Estimates, from a fitted model

# ML-estimated C_11 [GPa]; ML-estimated Debye temperature Θ_D [K]; ML-estimated atomic volume [Å³]; ML-estimated H_V [GPa]
TiSe$_2$O$_8$ = 104 384 13.16 4.37
SrBr$_{0.9}$Sc$_{0.1}$F = 79 248 22.3 1.62
Cd$_2$Ge = 90 231 22.7 2.08
Cu$_{0.9977}$Ag$_{0.0023}$ = 170 341 11.75 1.81
Mg$_{0.03}$Fe$_{0.97}$CO$_3$ = 227 520 9.77 3.47
Nb$_{0.16}$Ti$_{0.84}$ = 157 321 17.59 2.33
Ga$_3$AlSb$_4$ [#216] = 88 276 28.5 4.30
IrNiF$_6$ = 61 270 12.22 4.58
Nb5SnB2 = 370 461 15.12 13.7
Pd$_3$Co$_4$ = 286 373 12.80 2.17
AgH = 83 233 11.25 1.14
Y$_{0.5}$Er$_{0.5}$ = 77 201 31.6 0.492
Mn$_{0.95}$Tl$_{1.05}$ = 74 175 20.1 1.35
K2Cu5Cl3F9 = 75 244 16.21 2.02
Al0.5Pt3.5 = 327 248 14.75 2.31
MnCa$_2$H$_2$F$_{10}$ = 65 355 11.83 2.19
Au$_2$Rh$_3$ = 283 279 15.07 1.45
MnF$_4$ = 54 315 12.35 2.94
Hg$_2$CaGeH$_2$O$_6$ = 110 247 12.68 3.23
V$_{0.16}$Ni$_{0.84}$ [#225] = 276 454 11.17 2.72
MgAs = 95 323 21.7 2.98
B$_2$Pt = 342 404 9.63 16.0
Ta$_{0.55}$W$_{0.45}$ = 370 297 16.93 4.86
B$_4$Os$_4$Yb = 425 372 11.85 17.9
Mn3Al2(GeO4)3 = 286 607 10.37 12.2
YAl$_8$Co$_4$ = 244 557 14.53 10.1
Fe$_{2.925}$Ca$_{0.081}$Mg$_{0.069}$Al$_{1.9}$Si$_3$S$_{2.4}$O$_{9.6}$ = 228 585 11.98 9.1
ZrFe1.4Co0.6 = 208 403 14.60 8.6
Fe$_{2.925}$Ca$_{0.081}$Mg$_{0.069}$Al$_{1.9}$Si$_{2.98}$Ge$_{0.02}$O$_{12}$ = 303 713 9.58 13.8
Mo$_3$Sb$_{4.86}$Te$_{2.14}$ [#229] = 176 284 22.6 4.52
LiCaH$_3$ = 112 752 9.83 2.91
TaAl$_2$ = 259 417 16.05 7.3